Estimates for ideal, clean interfaces

Calculations on silver (111) grown on Hf₃Ge₂ (110) with estimated r2SCAN+rVV10 yield a work of separation of 2.7 J/m2.